Estimated by a model fitted to DFT

[ML-r²SCAN+rVV10] Fd-3m LaPt2(110) on F-43m ScPtSb(110) (remark: this method failed a lab check: work of separation): interfacial work of separation = 2.3 J m-2
[ML-r²SCAN+rVV10] trigonal Ta2C(0001) deposited on bcc Nb(111): interfacial work of separation = 4.4 J m-2
[ML-r²SCAN+rVV10] L12 NbIr3(110) deposited on orthorhombic LaGaO3(001) (remark: this method failed a lab check: work of separation): interfacial work of separation = 2.5 J m-2
[ML-r²SCAN+rVV10] Fm-3m ThSe(100) on P42/mnm MoO2(001): interfacial work of separation = 2.5 J m-2
[ML-r²SCAN+rVV10] Ni(111) coating on B-ended AlB2(0001) (remark: this method has passed no lab check, and failed one on pairs that react): interfacial work of separation = 4.3 J m-2
[ML-r²SCAN+rVV10] rhombohedral Bi4Se3(0001) deposited on fcc Cu(100): interfacial work of separation = 1.2 J m-2
[ML-r²SCAN+rVV10] P41212 Ti5Si4(001) on Fm-3m Rh(100): interfacial work of separation = 5.4 J m-2
[ML-r²SCAN+rVV10] cubic YZn(110) deposited on Mn5Si3-type Y5Si3(10-10): interfacial work of separation = 2.5 J m-2
[ML-r²SCAN+rVV10] cubic Ge(110) deposited on tetragonal BaTe2(112): interfacial work of separation = 0.9 J m-2
[ML-r²SCAN+rVV10] marcasite-type NiSb2(110) deposited on rhombohedral Ni3C(01-12): interfacial work of separation = 3.1 J m-2
[ML-r²SCAN+rVV10] orthorhombic Ru2Si(001) deposited on trigonal SrZn2P2(10-11) (remark: this method failed a lab check: work of separation): interfacial work of separation = 1.6 J m-2
[ML-r²SCAN+rVV10] Fm-3m Au(110) on I4/mcm CoSn2(110): interfacial work of separation = 2.2 J m-2
[ML-r²SCAN+rVV10] cubic V3Sn(100) deposited on monoclinic Pd7Se2(001): interfacial work of separation = 3.8 J m-2
[ML-r²SCAN+rVV10] orthorhombic Cu2CdGeS4(010) deposited on trigonal AgScSe2(10-12): interfacial work of separation = 0.5 J m-2
[ML-r²SCAN+rVV10] cubic Nb3Al2C(100) deposited on B2 TiRe(100): interfacial work of separation = 6.5 J m-2
[ML-r²SCAN+rVV10] tetragonal Co2B(110) deposited on wurtz-stannite Cu2ZnSiS4(010) (remark: this method failed a lab check: work of separation): interfacial work of separation = 1.8 J m-2